Surrogate-model predictions

θ-Al2O3 [C2/m], As on the O site complexed with an interstitial F atom (As_O–F_i) / ML-predicted DFT-HSE06 (remark: shallow levels aren't counted) / transition level below conduction band (-1/-2) 2.6 eV